Estimates, from a fitted model

# ML-estimated thermal conductivity κ [W/(cm K)]; ML-estimated Debye temperature θ_D [K]; ML-estimated modulus of rigidity [gigapascals]; ML-estimated hardness [HV]; ML-estimated heat of formation [eV/atom]
Mn5.05Fe0.03Si2.776Al0.144: 0.069, 550, 88, 1058, -0.35
HfS4Pb: 0.0143, 200, 21.4, 174, -1.06
SnFeNb: 0.080, 350, 66, 678, -0.15
K0.85Li0.15LuW2O8 (C2/c): 0.0292, 300, 37.9, 471, -2.68
Os0.78Ir0.22: 0.75, 450, 257, 637, -0.04
AgB4Se6F: 0.0178, 200, 12.4, 334, -0.39
Nd2CaO4: 0.0219, 400, 59, 656, -3.58
TeS: 0.0191, 170, 12.4, 105, 0.00